Task: estimate the ML-r2SCAN + SOC result for CsK$_{2}$Ca$_{2}$Cl$_{7}$ (I4/mmm, tetragonal).
Answer: conduction spin splitting coefficient α 0.0000 eV Å

Q: What does ML-r2SCAN + SOC give for K$_{2}$CdCl$_{4}$ (I4/mmm, tetragonal)?
A: The conduction spin splitting coefficient α is 0.0000 eV Å.